Estimated by a model fitted to DFT

polar orthorhombic HfO2, 1NN complex of a single Li interstitial with a single Sr atom replacing Hf; ML-predicted HSE06 (remark: shallow levels aren't counted); ε(+2/+1) measured down from the conduction band edge 5.52 eV
InGaZnO4 [P2/m], Li_i defect with the W-on-In substitution as its nearest neighbour, an ordered alloy; estimated HSE06 (remark: shallow levels aren't counted); transition level below conduction band (+3/+2) 0.68 eV
cubic Y2O3, 1NN complex of one O atom in an interstitial position with a single Sb atom replacing Y; ML-HSE06 (remark: shallow levels aren't counted); transition level below conduction band (-2/-3) 0.2 eV
β-Ga2O3, Si on the Ga sublattice immediately neighbouring the Si_O substitutional defect; surrogate HSE06 (remark: shallow levels aren't counted); transition level below conduction band (+5/+3) 2.17 eV
quartz (SiO2) [P3221], Se-on-O substitution as a nearest neighbour of a single F interstitial; surrogate HSE06 (remark: shallow levels aren't counted); transition level below conduction band (+3/+2) 7.77 eV
monoclinic ZrO2, Be_Zr substitution next to a hydrogen interstitial; surrogate HSE06 (remark: shallow levels aren't counted); transition level below conduction band (+1/-1) 4.02 eV
Hf0.5Zr0.5O2 in hafnia's polar orthorhombic form, with Hf and Zr in alternate (001) planes, complex of Ca substituting for Hf and a S_O substitution; estimated HSE06 (remark: shallow levels aren't counted); transition level below conduction band (0/-2) 3 eV
diamond cubic Si [Fd-3m], single Na interstitial paired with the Cr interstitial at nearest-neighbour distance; estimated HSE06 (remark: shallow levels aren't counted); +2/+1 transition level relative to the CBM (downward) 0.48 eV